# Predictions of a model fitted to DFT for possibly hypothetical materials

Formula & Symmetry & System & Method & Remark & Result \\
\hline
Er2CuMg3 & C2221 & - & ML-r2SCAN+rVV10 & 4f levels left out & predicted electronic band gap 0.00 eV \\
(001) Nb₂O₃ surface & P4̄m2 & - & ML-DFT (r2SCAN) & - & E_surf 1.19 J/m2 \\
amorphous Si53La43Ti4 oxide & - & - & ML-hybrid DFT (HSE06) & a learned potential made the glass & predicted band gap (tail states included) 5.34 eV \\
RuAl₂ (001)/NdN (100) & - & - & ML-r2SCAN+rVV10 with HSE06 band edges & 4f levels left out & hole barrier from RuAl₂ into NdN 1.12 eV \\
(0001) Zn₃P₂S₈ surface & P3̄m1 & from the bulk band edges & ML-r2SCAN+rVV10 & - & ionization potential 6.30 eV \\
Mg2GeO4 & Fd-3m & Sb on Ge's site & ML-hybrid DFT (HSE06) & further charges may be stable & (+/0) CTL above the VBM 3.89 eV \\
CaGaAs & Pnma & - & ML-r2SCAN+rVV10 & - & predicted electronic band gap 0.00 eV \\
Cmcm Ta3N5(110) on C2/c BiVO4(010) & - & - & ML-r2SCAN+rVV10 & this method failed a lab check & work of separation W_sep 1.25 J/m2 \\
PtIn₂–GaN (0001) interface & - & - & ML-r2SCAN with HSE06 band edges & this method failed a lab check & Schottky barrier height for electrons 0.93 eV \\
In₀.₁₂₅Ga₀.₈₇₅As₀.₆₂₅Sb₀.₃₇₅/Al₀.₆₂₅Ga₀.₃₇₅As₀.₅₆₂₅Sb₀.₄₃₇₅ heterostructure on a (110) InP substrate & - & - & ML-HSE06 with spin–orbit coupling & this method failed a lab check & hole barrier from In₀.₁₂₅Ga₀.₈₇₅As₀.₆₂₅Sb₀.₃₇₅ into Al₀.₆₂₅Ga₀.₃₇₅As₀.₅₆₂₅Sb₀.₄₃₇₅ 0.28 eV \\
BaAg₆Ta₄ & P6̄ & - & ML-DFT (r2SCAN) & - & formation energy from the elements 0.16 eV per atom \\
AlGaP (Al content 68.75%)/GaAsP (P content 68.75%) heterostructure on a (001) AlP substrate & - & - & ML-HSE06 with spin–orbit coupling & this method failed a lab check & electron barrier from Al₀.₆₈₇₅Ga₀.₃₁₂₅P into GaAs₀.₃₁₂₅P₀.₆₈₇₅ 0.42 eV \\
K2PbO2 & P-1 & - & ML-DFT (r2SCAN) & - & electron effective mass m* 0.91 m_0 \\
largely disordered ZnTi/amorphous Al₂O₃ gate stack, with 2 O/nm² at the interface & - & - & ML-DFT (r2SCAN) & a learned potential made the glass & work of separation W_sep without relaxation 3.01 J/m2 \\
Sc₂GaCo & P6₃/mmc & Ga/Sc site exchange, charge: 0 & ML-DFT (r2SCAN) & - & formation energy of a pair of neighbouring anti-site defects 1.67 eV \\
(210) FeNiGe surface & F4̄3m & - & ML-DFT (r2SCAN) & - & work function Φ 4.54 eV \\